monoclinic CaHf<sub>4</sub>Si<sub>3</sub> (calcium hafnium silicide) (space group P2<sub>1</sub>/m) / ML-DFT (r2SCAN) / bulk modulus 111 GPa
orthorhombic intermetallic Hf<sub>13</sub>Nb<sub>13</sub>Au<sub>6</sub> (space group Amm2) / ML-DFT (r2SCAN) / bulk modulus 152 GPa
cubic intermetallic LiMn<sub>2</sub>Zn (space group Fm-3m) / ML-DFT (r2SCAN) / bulk modulus 68 GPa
rhombohedral intermetallic Ca<sub>2</sub>FeIr<sub>3</sub> (space group R-3m) / ML-DFT (r2SCAN) / bulk modulus 149 GPa